formula, space group, case, functional, result
orthorhombic Na2TeO4, Fddd, at 300 K, ML-r2SCAN, phononic part of the thermal conductivity 1.63 W/(m K)
K6O2ICl, P4/mmm, -, ML-r2SCAN+rVV10, vibrational Helmholtz free energy at 298 K -48 meV atom⁻¹
monoclinic FeIn(BO3)2, C2/m, -, ML-r2SCAN+U, E(lowest non-FM order) − E(FM) -9 meV per magnetic atom
trigonal ThSnBr6, P-31c, -, ML-r2SCAN + spin-orbit coupling, VB spin-splitting coefficient α 0.0000 eV Å